Estimated by a model fitted to DFT

monoclinic ZrO2, pair made of a substitutional Ta impurity at the Zr site and interstitial Co (Ta_Zr–Co_i) by ML-estimated HSE06 (remark: shallow levels aren't counted) → transition level above valence band (+1/0) 4.33 eV
alpha-Al2O3 (R-3c), Si on Al's site next to interstitial vanadium (V, which isn't a vacancy) by ML-HSE06 → binding energy (positive if they attract) (Si_Al(-1) + vanadium_i(0) → Si_Al–vanadium_i(-1)) 2.28 eV
ferroelectric orthorhombic HfO2, pair made of a substitutional Lu impurity at the Hf site and a substitutional Re impurity at the Hf site (LuHf–ReHf) by ML-estimated HSE06 → binding energy (positive if they attract) (Lu_Hf(-1) + Re_Hf(-3) → Lu_Hf–Re_Hf(-4)) -0.28 eV
HfZrO4 (Pc), N on O's site next to Na on Hf's site, an ordered alloy by estimated HSE06 (remark: shallow levels aren't counted) → transition level above valence band (0/-1) 2.48 eV
w-AlN, pair made of a substitutional Na impurity at the Al site and a substitutional Zr impurity at the Al site (NaAl–ZrAl) by ML-estimated HSE06 (remark: shallow levels aren't counted) → transition level above valence band (+1/0) 0.79 eV
α-GaN, pair made of a substitutional Sc impurity at the Ga site and interstitial Cl (Sc_Ga–Cl_i) by estimated HSE06 → binding energy (positive if they attract) (Sc_Ga(0) + Cl_i(-1) → Sc_Ga–Cl_i(-1)) 0.66 eV
2H-WS2 (P63/mmc), pair made of a substitutional Mg impurity at the W site and a substitutional Sc impurity at the W site (MgW–ScW) by ML-estimated HSE06 (remark: shallow levels aren't counted) → transition level below conduction band (0/-1) 1.44 eV
zinc-blende SiGe (F-43m), Sn on Si's site next to interstitial K, an ordered alloy by surrogate HSE06 → binding energy (positive if they attract) (Sn_Si(0) + K_i(+1) → Sn_Si–K_i(+1)) 0.11 eV
3C-GaP, pair made of a substitutional Cd impurity at the Ga site and a substitutional W impurity at the Ga site (CdGa–WGa) by ML-predicted HSE06 → binding energy (positive if they attract) (Cd_Ga(-1) + W_Ga(+2) → Cd_Ga–W_Ga(+1)) 0.71 eV
hexagonal La2O3 (P-3m1), pair made of a substitutional F impurity at the O site and a substitutional Sr impurity at the La site (FO–SrLa) by estimated HSE06 → binding energy (positive if they attract) (between neutral defects) 4.8 eV
diamond cubic Si (Fd-3m), B on Si's site next to Ga on Si's site by ML-estimated HSE06 (remark: shallow levels aren't counted) → transition level below conduction band (0/-1) 0.93 eV
InGaZnO4 (P2/m), Li on Zn's site next to W on Ga's site, an ordered alloy by ML-HSE06 (remark: shallow levels aren't counted) → transition level above valence band (+1/0) 2.94 eV
4H-SiC (P63mc), pair made of a substitutional Mn impurity at the C site and a substitutional vanadium impurity at the Si site by estimated HSE06 (remark: shallow levels aren't counted) → transition level above valence band (0/-1) 2.31 eV
argutite (GeO2), pair made of a substitutional C impurity at the Ge site and a substitutional Sn impurity at the Ge site (CGe–SnGe) by ML-estimated HSE06 → binding energy (positive if they attract) (C_Ge(0) + Sn_Ge(0) → C_Ge–Sn_Ge(0)) 0.28 eV
rutile (TiO2), pair made of a substitutional Li impurity at the Ti site and interstitial H (Li_Ti–H_i) by ML-estimated HSE06 → binding energy (positive if they attract) (Li_Ti(-1) + H_i(+1) → Li_Ti–H_i(0)) 0.35 eV
beta-Si3N4, pair made of a substitutional C impurity at the N site and a substitutional Zr impurity at the Si site (CN–ZrSi) by surrogate HSE06 (remark: shallow levels aren't counted) → transition level above valence band (0/-1) 1.87 eV